Surrogate-model predictions

formula  symmetry  system  functional  remark  result
4H-SiC  -  defect pair of a Be substitutional on Si and an interstitial N atom  surrogate DFT-HSE06  -  pairing energy for Fermi level at the valence band maximum (positive = bound) 3.29 eV
zinc-blende InP  F-43m  Al on In's site next to F on P's site  ML-DFT-HSE06  -  pairing energy for Al_{In}⁰ + F_{P}⁰ → (Al_{In}–F_{P})⁰ (positive = bound) 0.36 eV
SiGe  F-43m  Feᵢ diffusion, ordered zinc-blende, q = +2  ML-estimated DFT-HSE06  -  migration barrier 0.79 eV
baddeleyite (ZrO₂)  -  defect pair of a Si substitutional on O and an Y substitutional on Zr  ML-DFT-HSE06  shallow levels aren't counted  (0/-1) thermodynamic transition level above the valence band edge 3.2 eV
tetragonal GeO₂  -  defect pair of a F substitutional on O and a Sr substitutional on Ge  ML-predicted DFT-HSE06  shallow levels aren't counted  (+1/0) thermodynamic transition level below the conduction band edge 2.93 eV
zinc-blende GaP  F-43m  Hf on Ga's site next to I on P's site  ML-estimated DFT-HSE06  -  pairing energy for Hf_{Ga}⁺¹ + I_{P}⁺² → (Hf_{Ga}–I_{P})⁺³ (positive = bound) -0.76 eV
ZB GaAs  -  defect pair of a F substitutional on As and an interstitial Be atom  estimated DFT-HSE06  -  pairing energy for F_{As}⁰ + Beᵢ⁺² → (F_{As}–Beᵢ)⁺² (positive = bound) 1.18 eV
c-Si  -  defect pair of substitutional Au and an interstitial Co atom  ML-predicted DFT-HSE06  shallow levels aren't counted  (0/-1) thermodynamic transition level above the valence band edge 0.76 eV
wurtzite GaN  P6₃mc  defect pair of an Y substitutional on Ga and an interstitial O atom  ML-predicted DFT-HSE06  -  pairing energy for Y_{Ga}⁰ + Oᵢ⁻² → (Y_{Ga}–Oᵢ)⁻² (positive = bound) 0.87 eV
rutile SnO₂  -  defect pair of a Sn-site vacancy and an interstitial Ni atom  ML-predicted DFT-HSE06  shallow levels aren't counted  (+1/0) thermodynamic transition level above the valence band edge 1.3 eV
monoclinic HfO2  P21/c  Ta on Hf's site next to interstitial K  surrogate DFT-HSE06  -  pairing energy for Ta_{Hf}⁻¹ + Kᵢ⁺¹ → (Ta_{Hf}–Kᵢ)⁰ (positive = bound) 0.56 eV
InGaZnO₄  P2/m  defect pair of an Al substitutional on Zn and a La substitutional on Ga, long-range-ordered alloy  surrogate DFT-HSE06  shallow levels aren't counted  (+2/+1) thermodynamic transition level above the valence band edge 0.05 eV
Al2O3  R-3c  C migration by the interstitial mechanism, corundum, charge +2  ML-DFT-r2SCAN  -  migration barrier 3.08 eV
BN  F-43m  Auᵢ diffusion, zinc-blende, q = +1  surrogate DFT-HSE06  -  migration barrier 1.23 eV
HfZrO₄  Pc  defect pair of a N substitutional on O and a Re substitutional on Hf, long-range-ordered alloy  ML-DFT-HSE06  shallow levels aren't counted  (-2/-3) thermodynamic transition level above the valence band edge 5.06 eV
C  Fd-3m  vacancy-mediated Be diffusion on the C sublattice, diamond-cubic, q = -2  ML-DFT-r2SCAN  -  migration barrier 4.89 eV